These calculated values have been blurred a little, so none is exact.

We consider the Ir impurity in HCP Co at T = 750 K, for which the approximate DFT-r2SCAN free energy of segregation to grain boundaries is about -0.28 eV.
With approximate DFT-r2SCAN, the top of the highest hop in which the guest moves for the Cu–vacancy pair moving on the Ni sublattice in orthorhombic NiSi is 2.4 eV.
Modelling Fm-3m Co2FeAl(110) on F-43m BP(110) (remark: this method failed a lab check: a barrier's change between two metals on one substrate) with approximate r2SCAN+rVV10 with HSE06 band edges, one finds that the electron barrier is about 1.28 eV.
Entry for the Si₀.₅Ge₀.₅/Si(111) heterointerface (remark: the alloy is an ordered stand-in): approximate DFT-HSE06 conduction band offset (Si0.5Ge0.5 less Si) = 0.02 eV.
The approximate r2SCAN+rVV10 prediction for the work of separation of a film of MgB₂(101̄0) on BaAu₂O₄(112) (remark: this method failed a lab check: work of separation) is about 4.50 J/m².
In this work, the unrelaxed work of separation for 1L MoSSe (Se side down)/Pd(111) at the approximate r2SCAN+rVV10 level is about 1.3 J/m².
The approximate DFT-r2SCAN prediction for the free energy of segregation to grain boundaries of Re in Al at 550 K is about -0.2 eV.
Applied to 1L BiOI/MoSi₂(110) (remark: this method failed a lab check: a barrier's change between two contacts, against spectra), approximate r2SCAN+rVV10 with HSE06 band edges gives the electron barrier as -0.7 eV.
